Estimates, from a fitted model

ML-estimated volume per atom [Å³]
Tb2ZrCaO6: 13.5
Nd2Pt: 27
SrTiMn2 (Fm-3m): 22
K2Zr2O3S10H8: 18.1
H2Pb3INCl2 (#2): 23
Se0.1S0.9: 26
MgLuRh: 19.9
LaHKO5: 13.9
ordered Ba0.5Ca0.5I2O6 (#1): 16.5
K0.92Cs0.08InP2O7: 14.1
SrNdGaO4 (#139): 13.1
ordered Ga0.5Al0.5Au (#225): 16.9
Na13YbSi5O18: 12.9
CoO3Sr2: 15.0
Cs2LiTi(CN)6 (#225): 19.2
LiMgAsO4: 10.8